Estimated by a model fitted to DFT

## 4H-SiC (P63mc), C on Si's site next to interstitial Na
surrogate HSE06 results
association energy (positive = bound) for neutral pair from neutral constituents: 0.41 eV